Estimated by a model fitted to DFT

We ran surrogate HSE06 on B substituting for Hf with Y at a site normally held by Hf as its nearest neighbour in Hf0.5Zr0.5O2 in hafnia's polar orthorhombic form, with Hf and Zr in alternate (001) planes and found that its binding energy when E_F lies at the conduction band's bottom is -0.2 eV. When interstitial tellurium diffusion in Ge (Fd-3m) (diamond-cubic, charge 0) is calculated with ML-r2SCAN, the long-range migration barrier is 1.3 eV.